# Estimates from a network trained on simulations for known or invented materials

hexagonal Li3P(0001)/orthorhombic CsS(011) heterointerface by ML-r2SCAN+rVV10 with HSE06 band edges -> VBM of Li3P relative to CsS 1.43 eV